Task: estimate the ML-r²SCAN result for K₂SiO₃ (space group Cmc2₁, #36).
Answer: longitudinal e_max 0.3 C/m²

Q: What does ML-r2SCAN+rVV10 with HSE06 band edges give for a rhombohedral Sr₂NI(101̄4)/orthorhombic Sr₃GeO(100) stack?
A: The CBM of Sr₂NI relative to Sr₃GeO is 0.1 eV.

Q: What does ML-r²SCAN give for Fr2KBP2 (space group C2/c)?
A: The r2SCAN Eg w/o SOC is 1.8 eV.

Task: estimate the ML-r2SCAN shifted to the HSE06 gap result for InAsS₄ (space group Imma, #74).
Answer: Δn (long-wavelength limit) 0.13